Machine-learning estimates, not calculations

Calculations on Cu(111) bonded to ruthenium diboride-structured RuB2(110) with estimated r2SCAN+rVV10 (remark: this method has passed no lab check, and failed one on pairs that react) yield an interfacial work of separation of 3.42 J m-2.

With estimated r2SCAN+rVV10, we obtain for a ZrSi2(010)/Rh(111) stack an interfacial work of separation of 5.42 J m-2.

Calculations on P4/mmm TaRu(101) on P-4m2 CdZnTe2(001) [zincblende (100)] with estimated r2SCAN+rVV10 (remark: this method failed a lab check: work of separation) yield an interfacial work of separation of 1.62 J m-2.

With estimated r2SCAN+rVV10, we obtain for a hexagonal MoS2(0001)/InSe(0001) [P-6m2] stack an interfacial work of separation of 0.27 J m-2.

With estimated r2SCAN+rVV10, we obtain for Fm-3m Yb(100) on Pm-3m NdCd(100) an interfacial work of separation of 2 J m-2.

Calculations on an Al(100)/ZnSb(010) stack with estimated r2SCAN+rVV10 (remark: this method failed a lab check: work of separation) yield an interfacial work of separation of 1.15 J m-2.

With estimated r2SCAN+rVV10, we obtain for an ErMg(100)/TaAs(001) stack an interfacial work of separation of 3.28 J m-2.

Calculations on a Ta2Si(211)/BaAgP(10-10) stack with estimated r2SCAN+rVV10 (remark: this method failed a lab check: work of separation) yield an interfacial work of separation of 1.8 J m-2.

With estimated r2SCAN+rVV10, we obtain for a Ba2PCl(0001)/Na2HgO2(001) stack an interfacial work of separation of 0.14 J m-2.

Calculations on a LaMg(110)/TiGa3(112) stack with estimated r2SCAN+rVV10 yield an interfacial work of separation of 2.21 J m-2.

With estimated r2SCAN+rVV10, we obtain for P21/m MoTe2(001) on Fd-3m YNi2(100) an interfacial work of separation of 1.52 J m-2.

Calculations on a cubic SrZrO3(100)/Rb2Te(110) stack with estimated r2SCAN+rVV10 yield an interfacial work of separation of 0.74 J m-2.

Calculations on a ZrB2(0001)/rhombohedral MoS2(0001) stack with estimated r2SCAN+rVV10 (remark: this method failed a lab check: work of separation) yield an interfacial work of separation of 2.91 J m-2.

Calculations on P42/mnm Ti2N(110) on I4/m Nb5Te4(110) with estimated r2SCAN+rVV10 yield an interfacial work of separation of 2.3 J m-2.

With estimated r2SCAN+rVV10, we obtain for a TbMg(100)/ThN(111) stack an interfacial work of separation of 2.43 J m-2.

With estimated r2SCAN+rVV10, we obtain for a bcc W(111)/Ag2SO4(001) stack (remark: this method failed a lab check: work of separation) an interfacial work of separation of 2.36 J m-2.